Rough figures, taken from calculations and perturbed at random

approximate r2SCAN meta-GGA run on polar orthorhombic HfO2 (Pca2_1, orthorhombic), Sn_{i} migration, neutral finished: migration energy along [1 0 0] = 1.45 eV
approximate HSE06 hybrid DFT run on diamond cubic Si (Fd-3m, cubic), (Au_{Si} + In_{Si}) complex finished: ε(1+/0) − Ev = 0.13 eV
approximate HSE06 hybrid DFT run on alpha-Al2O3, (F_{O} + O_{i}) complex (remark: the host may rearrange around F_O–O_i(+2); the host may rearrange around F_O–O_i(+1)) finished: Ec − ε(2+/1+) = 7.54 eV